Calculated results with some random noise added

compound & case & functional & remark & result \\
\hline
monoclinic HfO2 & S on O's site next to Sn on Hf's site & approximate HSE06 & S_O–Sn_Hf(+8) has rearranged away from the named sites; the host may rearrange around S_O–Sn_Hf(+8); S_O–Sn_Hf(+8) may not be converged; the host may rearrange around S_O–Sn_Hf(+6); S_O–Sn_Hf(+6) may not be converged; a level of S_O–Sn_Hf may be missing & E(+8/+6) − E_VBM 0.84 eV \\
wurtzite GaN & H_i defect directly beside Mn occupying one Ga site & approximate HSE06 & - & energy of the +1/0 transition above the valence band top 0.65 eV \\